Rough figures, taken from calculations and perturbed at random.

With approximate HSE06, the binding energy (positive if they attract) (between neutral defects) for a vacancy of O next to a vacancy of O in InGaZnO4 (P2/m, an ordered alloy) is about 0.1 eV.
Within the approximate HSE06 approximation, the transition level above valence band (0/-1) for B_{Si} in hafnon (hafnium(IV) silicate) takes the value about 1.5 eV.
Approximate LDA (VASP, on a learned potential's structure, mesh ang: 32) puts the segregation energy per defect for the Ir Σ3(111) GB with interstitial N at site 2 at -1.41 eV.
The short answer is that the approximate r2SCAN+rVV10 with HSE06 band edges hole barrier from the lower sheet into the upper for the lead(II) oxide/lanthanum oxychloride vdW heterojunction (remark: this method failed a lab check: barrier for holes) is about -2.55 eV.
The energy relative to the main interface site (in place of As, in the seventh atomic layer of GaAs) obtained with approximate r2SCAN for S in place of As or P at the interface of In0.5Ga0.5P on GaAs(001) (1.56×10¹⁴ per cm²) is 0.21 eV.
With the approximate r2SCAN functional, the migration barrier (along [0 1 0]) for diffusion of interstitial La in ordered crystalline indium gallium zinc oxide (#10, 3+ charge state) (remark: In r2SCAN another form that isn't compact lies up to 0.5 eV below the one that the barrier counts from) works out to about 2.07 eV.
Here the electron barrier for monolayer InSe on ZrSiTe (remark: this method failed a lab check: a barrier's change between two contacts, against spectra) is given by approximate r2SCAN+rVV10 with HSE06 band edges as about 1.3 eV.
In this work, the vacancy formation energy for Nb-vacancy-assisted migration of Nb-site Ru in bcc columbium (#229) at the approximate r2SCAN level is about 2.97 eV.
Estimated transition level below conduction band (+1/0) for the Na_{Ca}–Na_{Ca} center in calcium difluoride (#225) (approximate HSE06): 8.7 eV.
Evaluating the binding energy (positive if they attract) (between neutral defects) for the Fe_{Ga}–Be_{Ga} center in beta-gallium sesquioxide (#12) with approximate HSE06 gives 0.56 eV.
